ScCuAl₃ (P3m1) was studied in ML-r2SCAN, where its B0 equals 100 GPa.